Machine-learning estimates, not calculations

compound & space group & case & method & remark & +2/0 level relative to the VBM [eV] \\
\hline
alpha-Al2O3 & R-3c & complex of a single Sn atom replacing Al and an interstitial Cu atom at nearest-neighbour separation & ML-predicted HSE06 & shallow levels aren't counted & 5.12 \\